Within ML-r2SCAN, Nb5V15Ru4W16 [C2] is found to have a small-sphere absorption in water over the 400–700 nm range of 10.0 μm²/μm³.